a-P₂₈Se₇₂ | ML-r2SCAN+rVV10 (remark: a learned potential made the glass) | per-atom formation energy: 0.02 eV atom⁻¹
In₅AuTe₄Se₄ (P4̄2m) | ML-r2SCAN and r2SCAN+rVV10 | ε_inf: 9.4
Ru₂LaC₂ (I4/mmm) | ML-r2SCAN, quasi-harmonic to first order | r2SCAN-calculated average linear thermal expansivity at T = 300 K: 6.3 10⁻⁶/K
a-(Al₂O₃)₀.₅₆(HfO₂)₀.₄(Lu₂O₃)₀.₀₄ | ML-r2SCAN with HSE06's shift (remark: a learned potential made the glass; this method failed a lab check) | predicted Tauc bandgap E_g: 5.87 eV
Tl2SnTi2S6 (P-3), (0001) surface | ML-r2SCAN+rVV10 | ionization potential (IP): 4.21 eV
GeSeO (Pm) | ML-r2SCAN, quasi-harmonic to first order | r2SCAN-calculated average linear thermal expansivity at T = 300 K: 13.3 10⁻⁶/K
In₂AsP(001) with a Co overlayer | ML-r2SCAN | interface energy E_int: 1.39 J/m2
film of trigonal CaZn₂P₂(101̄1) on monoclinic BiVO₄(010) | ML-r2SCAN+rVV10 (remark: this method failed a lab check) | separation work: 0.72 J/m2